{"compound": "Mn₂ZrCd", "space_group": "#44", "method": "ML-r2SCAN", "plasma frequency [eV]": 2.47}
{"compound": "Sc₄TaRu₅", "space_group": "#83", "system": "(310) facet", "method": "ML-r2SCAN", "surface energy [J/m2]": 2.42}
{"compound": "junction between ZnₓCd₁₋ₓSe (x = 0.5625) and Hg₀.₁₂₅Cd₀.₈₁₂₅Mg₀.₀₆₂₅S₀.₄₃₇₅Se₀.₅₆₂₅ on InP(110)", "method": "ML-HSE06 with spin–orbit coupling", "remark": "this method failed a lab check", "electron barrier from the first layer into the second [eV]": -0.35}
{"compound": "La₂MgZn₃As₃Rh₆", "space_group": "#10", "method": "ML-r2SCAN", "formation energy [eV/atom]": -0.78}
{"compound": "NaIrGe", "space_group": "#129", "method": "ML-HSE06", "estimated band gap [eV]": 0.00}
{"compound": "SmAg₃Se₃", "space_group": "#148", "system": "samarium monovacancy", "method": "ML-DD-RSH-CAM", "remark": "further charges may be stable; 4f levels left out", "transition level above valence band (0/-1) [eV]": 0.28}
{"compound": "Cr(110) on YAlO₃(100)", "method": "ML-r²SCAN+rVV10", "remark": "this method failed a lab check", "work of separation [J/m²]": 2.00}
{"compound": "Ru₃Zr on an amorphous SiO₂ substrate", "method": "ML-r2SCAN", "remark": "a learned potential made the glass", "unrelaxed work of separation [J/m²]": 1.69}
{"compound": "CuInGa₃", "space_group": "#11", "system": "pair of Cu_In and In_Cu antisite defects, charge: 0", "method": "ML-r2SCAN", "energy to exchange two nearby atoms [eV]": 0.57}
{"compound": "HfHBr₃", "space_group": "#46", "method": "ML-r²SCAN+rVV10", "estimated band gap [eV]": 3.47}
{"compound": "W₂MoTe₂Se₄", "space_group": "#187", "method": "ML-r²SCAN+rVV10", "formation energy [eV/atom]": -0.46}
{"compound": "PbWO3(SeO3)", "space_group": "P-42m", "method": "ML-r2SCAN", "shear modulus [GPa]": 25.0}
{"compound": "junction between In₀.₄₃₇₅Ga₀.₅₆₂₅As₀.₄₃₇₅Sb₀.₅₆₂₅ and AlSb on GaSb(110)", "method": "ML-HSE06 with spin–orbit coupling", "remark": "this method failed a lab check", "hole barrier from the first layer into the second [eV]": 0.20}
{"compound": "Mo host with Zr solute at T = 850 K", "method": "ML-r2SCAN", "free energy of segregation to grain boundaries [eV]": -0.59}
{"compound": "a-Se₀.₃₃As₀.₃₁Ge₀.₃Sb₀.₀₆", "method": "ML-r2SCAN", "remark": "a learned potential made the glass", "static dielectric constant": 17.5}
{"compound": "a-Sc₀.₆₃Si₀.₂₉Al₀.₀₈O₁.₆₅", "method": "ML-r²SCAN with HSE06's shift", "remark": "a learned potential made the glass; this method failed a lab check", "estimated Tauc gap [eV]": 5.80}